A fitted model's guesses:

With ML-r2SCAN+rVV10 with HSE06 band edges, we obtain for cubic Laves phase LuIr2(110) on monoclinic ZrO2(110) (remark: this method failed a lab check) an electron barrier of 1.3 eV.
Calculations on intermetallic Ti4Pd5Bi5 (I-4, #82) with ML-r2SCAN yield a bulk modulus of 101 GPa.
Calculations on the titanium nitride Ti3N2 (R-3m, #166) with ML-r2SCAN yield a phonon-limited resistivity at 300 K of 37 μΩ cm.
Calculations on Sb on Ga's site in GaSb (F-43m) (in the growth that favours it most) with ML-r2SCAN+rVV10 with HSE06 band edges (remark: further charges may be stable) yield a formation energy with Fermi level in mid gap of 1.6 eV.
Calculations on the bismuth gallium oxide BiGaO3 (R-3, #148) with ML-HSE06 yield an energy of formation of -1.5 eV/atom.
Calculations on ZnSiO3(10-10) (P3c1, #158) (from the bulk band edges) with ML-HSE06 yield an ionization energy of 8.1 eV.
Calculations on amorphous Si85N8Cu7 oxide with ML-r2SCAN (remark: a learned potential made the glass) yield a static dielectric constant of 4.2.
With ML-r2SCAN+rVV10, we obtain for the bct In(101)/cubic TiIr3(111) interface (remark: this method failed a lab check) a work of separation of 2.9 J/m².
Calculations on AgZn2GaTe4 (I-4) with ML-HSE06 yield an energy of formation of -0.5 eV/atom.
With ML-HSE06, we obtain for Ca2NBr (R-3m, #166) a predicted band gap of 3.4 eV.
Calculations on amorphous Si59Ta25Fe16 oxynitride with 58% N with ML-r2SCAN+rVV10 (remark: a learned potential made the glass) yield a formation energy of -1.7 eV/atom.
With ML-r2SCAN+rVV10, we obtain for Sc(0001) in contact with TiC(001) (remark: this method failed a lab check) a work of separation of 3.2 J/m².
Calculations on amorphous Fe63Ta19Al18 oxide with ML-r2SCAN+rVV10 (remark: a learned potential made the glass) yield a density of 5.7 g/cm³.
With ML-HSE06 on a learned potential's paths, we obtain for migration of the O vacancy in Be2B2O5 (Cm, #8) (ion charge: -2, path: the easiest) a migration barrier of 1.7 eV.
Calculations on cuspidine-type Y4Si2O7N2(010) with ML-r2SCAN yield an ionization energy of 4.9 eV.
With ML-r2SCAN+rVV10, we obtain for Ti(0001) in contact with TiSi(001) (remark: this method failed a lab check) a work of separation of 3.9 J/m².
With ML-r2SCAN, we obtain for the strontium nickel germanide SrNiGe (P63mc, #186) a phonon-limited resistivity at 300 K of 31 μΩ cm.
With ML-r2SCAN+U, we obtain for Ba2Ta6Co7BiO26 (C2/c, #15) a mean electron mass of 6 m_e.
Calculations on Ba0.5Pb0.5SnO3/BaTiO3 on Ba0.5Sr0.5ZrO3(001) with an ML model of a dielectric-dependent hybrid + spin-orbit coupling (remark: this method failed a lab check) yield a hole barrier from the first layer into the second of -0.4 eV.
Calculations on the (10-11) surface of YLaAl4 (P6/mmm) with ML-r2SCAN+rVV10 yield a work function of 3.6 eV.
With ML-r2SCAN+rVV10, we obtain for the (001) surface of Ba3Al2As4 (C2/c) a surface energy of 0.7 J/m2.
With ML-r2SCAN, we obtain for intermetallic LiMg4SnBi3 (I-42m, #121) a bulk modulus of 35 GPa.
With ML-r2SCAN+U, we obtain for the (10-2) surface of Li2Sr2Ge5O13 (P-1) an ionization energy of 6.4 eV.
Calculations on the calcium iron yttrium oxide Ca24FeY5O36 (P4/mmm, #123) with ML-r2SCAN yield a shear modulus of 67 GPa.
Calculations on cubic ScAl3(111) on trigonal MgAl2C2(0001) with ML-r2SCAN+rVV10 with HSE06 band edges (remark: this method failed a lab check) yield an electron barrier of 1.7 eV.
With an ML model of the study of a defect (r2SCAN+rVV10, against HSE06's band edges), we obtain for substitutional Zn on the As site (Zn_As) in GeAs2Se4 (R-3m, #166) (remark: further charges may be stable) a defect's formation energy in mid-gap, under the growth that favours it of -0.1 eV.
Calculations on the KTa0.5Nb0.5O3/BiAl0.25Sc0.75O3 interface, coherently strained to (001)-oriented CaTiO3 with an ML model of a dielectric-dependent hybrid + spin-orbit coupling (remark: this method failed a lab check) yield an electron barrier from the first layer into the second of 1.1 eV.
With ML-r2SCAN+U, we obtain for the strontium nickel rhenium oxide Sr4NiRe2O12 (R-3m, #166) an energy of formation of -2.5 eV/atom.
With ML-r2SCAN, we obtain for a-Ge0.36Sb0.36Se0.28 (remark: a learned potential made the glass) a static dielectric constant of 30.
Calculations on In0.25Al0.1875Ga0.5625As/In0.125Al0.875P0.875Sb0.125 on InP(110) with ML-HSE06 + spin-orbit coupling (remark: this method failed a lab check) yield a hole barrier from the first layer into the second of 0.3 eV.
With ML-r2SCAN, we obtain for intermetallic SrAu6Zn (P4/mmm, #123) a phonon-limited resistivity at 300 K of 20 μΩ cm.
Calculations on PdGa on AlP(001) with ML-r2SCAN with HSE06 band edges (remark: this method failed a lab check) yield an electron barrier of 0.9 eV.